# Neural-network predictions for possibly hypothetical materials (not simulated directly)

ML-r2SCAN+rVV10 with HSE06 band edges run on cubic SiC2N4(100) on top of orthorhombic Ag2GeS3(010) finished: conduction band offset (SiC2N4 relative to Ag2GeS3) = 2.50 eV